{"compound": "BaAgP", "space_group": "P213", "system": "P vacancy, in the growth that favours it most", "method": "ML-r2SCAN with HSE06 band edges", "remark": "further charges may be stable", "formation energy with Fermi level in mid gap [eV]": 1.28}
{"compound": "GeHfO6Sr2", "space_group": "P4/mmm", "system": "Hf-on-Sr antisite defect (HfSr), in the growth regime where the defect forms most readily", "method": "ML-r2SCAN with HSE06 band edges", "remark": "further charges may be stable", "formation energy with Fermi level in mid gap [eV]": 0.99}
{"compound": "strontium tungsten oxide", "space_group": "P4/nbm", "system": "substitutional C on the O site (CO), in the growth regime where the defect forms most readily", "method": "ML-r2SCAN with HSE06 band edges", "remark": "further charges may be stable", "formation energy with Fermi level in mid gap [eV]": 3.52}
{"compound": "BaZrSi3O9", "space_group": "P-6c2", "system": "Ba vacancy, in the growth that favours it most", "method": "ML-r2SCAN with HSE06 band edges", "remark": "further charges may be stable", "formation energy with Fermi level in mid gap [eV]": 1.21}
{"compound": "CoGeTe", "space_group": "Pbca", "system": "substitutional vanadium on the Te site, in the growth regime where the defect forms most readily", "method": "ML-r2SCAN with HSE06 band edges", "remark": "further charges may be stable", "formation energy with Fermi level in mid gap [eV]": 2.40}
{"compound": "Cu2AlBSe4", "space_group": "I-4", "system": "P on Se's site, in the growth that favours it most", "method": "ML-r2SCAN with HSE06 band edges", "remark": "further charges may be stable", "formation energy with Fermi level in mid gap [eV]": 0.54}
{"compound": "CuFO3Ta", "space_group": "P-1", "system": "substitutional Mg on the Cu site (MgCu), in the growth regime where the defect forms most readily", "method": "ML-r2SCAN with HSE06 band edges", "remark": "further charges may be stable", "formation energy with Fermi level in mid gap [eV]": 1.09}
{"compound": "Cd3Cr4In2S9Se3", "space_group": "P4/nmm", "system": "substitutional Br on the Cd site (BrCd), in the growth regime where the defect forms most readily", "method": "ML-r2SCAN+rVV10 with HSE06 band edges", "remark": "further charges may be stable", "formation energy with Fermi level in mid gap [eV]": 1.68}
{"compound": "KVMoO6", "space_group": "Cm", "system": "interstitial Mo, in the growth that favours it most", "method": "ML-r2SCAN with HSE06 band edges", "remark": "further charges may be stable", "formation energy with Fermi level in mid gap [eV]": -0.33}
{"compound": "dilithium cyanamide", "space_group": "I4/mmm", "system": "substitutional Hf on the N site (HfN), in the growth regime where the defect forms most readily", "method": "ML-r2SCAN with HSE06 band edges", "remark": "further charges may be stable", "formation energy with Fermi level in mid gap [eV]": 6.09}
{"compound": "AsGa3Se6", "space_group": "P-1", "system": "substitutional Mn on the Ga site (MnGa), in the growth regime where the defect forms most readily", "method": "ML-r2SCAN+rVV10 with HSE06 band edges", "remark": "further charges may be stable", "formation energy with Fermi level in mid gap [eV]": 0.17}
{"compound": "MnS6Ta2", "space_group": "P4122", "system": "S-on-Ta antisite defect (STa), in the growth regime where the defect forms most readily", "method": "ML-r2SCAN with HSE06 band edges", "remark": "further charges may be stable", "formation energy with Fermi level in mid gap [eV]": 2.25}
{"compound": "Al2Si2O7", "space_group": "C2/c", "system": "interstitial H", "method": "an ML model of the study of a defect (r2SCAN, against HSE06's band edges)", "remark": "further charges may be stable", "defect's formation energy in mid-gap, under the growth that favours it [eV]": 1.39}
{"compound": "Ca2Cd3Si5Ag10Te15S5", "space_group": "P21", "system": "Si vacancy, in the growth that favours it most", "method": "ML-r2SCAN+rVV10 with HSE06 band edges", "remark": "further charges may be stable", "formation energy with Fermi level in mid gap [eV]": 1.49}
{"compound": "Ga4O7Sn", "space_group": "Pmn21", "system": "substitutional P on the Sn site (PSn), in the growth regime where the defect forms most readily", "method": "ML-r2SCAN with HSE06 band edges", "remark": "further charges may be stable", "formation energy with Fermi level in mid gap [eV]": 1.85}
{"compound": "zinc tin nitride", "space_group": "Pna21", "system": "substitutional Ge on the Sn site (GeSn)", "method": "an ML model of the study of a defect (r2SCAN, against HSE06's band edges)", "remark": "further charges may be stable", "defect's formation energy in mid-gap, under the growth that favours it [eV]": 0.11}